Machine-learning estimates, not calculations

compound; symmetry; case; method; remark; result
alpha-Al2O3; R-3c; Be_Al substitutional defect and the Zn-on-Al substitution on neighbouring sites; ML-predicted HSE06; shallow levels aren't counted; -1/-2 ionization level above the VBM 1.85 eV
bulk hexagonal BN; -; interstitial F adjacent to a single La atom replacing B; surrogate HSE06; shallow levels aren't counted; +2/+1 thermodynamic level (from VBM) 0.04 eV
sphalerite ZnTe; -; In on Zn's site next to Lu on Zn's site; ML-HSE06; -; pair binding energy for a Fermi level at the valence band's top -0.2 eV
monoclinic Ga2O3; -; Se_O-Mn_i pair; ML-estimated HSE06; -; stabilization energy of the pair in Se_O(0) + Mn_i(0) → Se_O–Mn_i(0) 0.08 eV
4H-SiC; P63mc; 1NN complex of interstitial F with the Au-on-Si substitution; ML-estimated HSE06; shallow levels aren't counted; ε(-2/-3) referenced to the valence band edge 2.51 eV
rutile GeO2; -; +2 state of Cr in interstitial configuration; surrogate r2SCAN; -; migration barrier 1.14 eV
C; Fd-3m; Ge on C's site next to Zn on C's site; surrogate HSE06; -; binding energy of the pair in charge state -2 -1.93 eV
orthorhombic Si2N2O; -; complex of substitutional Ga on the O sublattice and I in place of one N atom; surrogate HSE06; -; fixed-charge binding energy for Ga_O(-1) + I_N(+1) → Ga_O–I_N(0) 2.37 eV
wurtzite GaN; -; extra, interstitial beryllium atom next to interstitial gallium; surrogate HSE06; -; neutral complex dissociation energy 0.7 eV
ferroelectric orthorhombic HfO2; -; interstitial Cu atom as a nearest neighbour of Sn occupying one Hf site; estimated HSE06; -; energy released by the reaction Sn_Hf(-2) + Cu_i(-1) → Sn_Hf–Cu_i(-3) 0.48 eV
2H-WSe2; -; Lu at a site normally held by W next to the Mo-on-W substitution; ML-predicted HSE06; shallow levels aren't counted; -1/-2 charge-state transition energy above the VBM 0.76 eV
m-ZrO2; -; Ag_Zr-Cl_O pair; ML-predicted HSE06; -; complex binding energy with E_F at the host's own trapped hole's level 1.34 eV